Cd0.14Zn0.86Te's room-temperature ML-estimated heat conductivity is 3.0 W/(m K).

TlH's room-temperature ML-estimated heat conductivity is 2.4 W/(m K).

Ti₂EuKO₆'s room-temperature ML-estimated heat conductivity is 3.2 W/(m K).

MgSi0.75C0.25N2Yb0.02O0.03's room-temperature ML-estimated heat conductivity is 6.1 W/(m K).

GaGeSe₃ (P-3, no. 147)'s room-temperature ML-estimated heat conductivity is 3.1 W/(m K).

VAlF₂'s room-temperature ML-estimated heat conductivity is 1.4 W/(m K).